Machine-learning estimates, not calculations

Compound & Space group & Case & Method & Result \\
\hline
ZrO2 & P21/c & Hf migration by the interstitial mechanism, monoclinic, charge 0 & ML-r2SCAN & migration energy 2.44 eV \\
bixbyite In2O3 & - & Y on interstitial sites in the +3 charge state & ML-predicted HSE06 & migration barrier 1.63 eV \\
θ-Al2O3 & - & vacancy-assisted I on O sites (with V_O) in charge state +1 & estimated r2SCAN & migration energy 4.12 eV \\
diamond & - & 0 state of diffusing Ag interstitials & surrogate HSE06 & migration energy 2.03 eV \\
orthorhombic NiSi & - & Te(Ni) diffusing via V(Ni) & ML-r2SCAN & rate-limiting migration barrier 2.43 eV \\
Si & Fd-3m & N hopping via vacancies, diamond-cubic, on Si's site, paired with a vacancy of Si, charge -2 & ML-estimated HSE06 & diffusion barrier 2.5 eV \\
Cu & Fm-3m & vanadium migration by the vacancy mechanism, fcc, on Cu's site, paired with a vacancy of Cu & ML-predicted r2SCAN & migration barrier 0.77 eV \\
SrTiO3 & - & Te interstitial in the +2 charge state, tetragonal & ML-r2SCAN & rate-limiting migration barrier 1.26 eV \\
4H-SiC & P63mc & Si-vacancy-assisted migration of Si-site vanadium, q=0 & surrogate HSE06 & migration barrier 5.5 eV \\
BeO & P63mc & vacancy-assisted Te on O sites (with V_O) in the 0 charge state, wurtzite & estimated r2SCAN & kinetic barrier to long-range diffusion 5.59 eV \\
bixbyite Sc2O3 & - & S on interstitial sites with charge -2 & estimated r2SCAN & rate-limiting migration barrier 1.87 eV \\
zinc-blende GaP & - & Ta interstitial [+2] & ML-predicted r2SCAN & migration barrier 1.68 eV \\
SiO2 & - & interstitial Cd atom with charge +2, α-quartz & surrogate r2SCAN & migration enthalpy 0.19 eV \\
Si3N4 & P63/m & diffusing Ga interstitials in charge state +3, β-phase & estimated r2SCAN & hopping barrier for long-range diffusion 0.1 eV \\
S2 W1 & P6$_3$/mmc & interstitial vanadium diffusion, bulk 2H, singly positive & estimated HSE & migration barrier 1.09 eV \\
TiO2 & I41/amd & interstitial I diffusion, anatase, charge +3 & ML-r2SCAN & migration barrier 1.32 eV \\
YOF & R-3m & interstitial tellurium diffusion, rhombohedral, charge 0 & ML-predicted HSE06 & long-range migration barrier 1.34 eV \\
polar orthorhombic HfO2 & - & -5 state of Y_Hf–V_Hf pair & estimated r2SCAN & migration barrier 2.88 eV \\
WSe2 & P63/mmc & fluorine migration by the interstitial mechanism, bulk 2H, charge +1 & ML-predicted HSE06 & hopping barrier for long-range diffusion 1.76 eV \\
ZnTe & - & interstitial H atom in charge state +1, zinc-blende & ML-HSE06 & diffusion barrier 0.52 eV \\
rhombohedral LaAlO3 & - & interstitial Se atoms, q = -2 & ML-estimated r2SCAN & diffusion barrier 1.32 eV \\
wurtzite ZnO & - & In interstitial [+3] & surrogate r2SCAN & migration barrier 1.1 eV \\
SnO2 & - & W atom at an interstitial site, q = +2, rutile & ML-r2SCAN & rate-limiting migration barrier 1.37 eV \\
AlN & - & mobile interstitial Ta carrying total charge 0, wurtzite & estimated r2SCAN & migration enthalpy 1.6 eV \\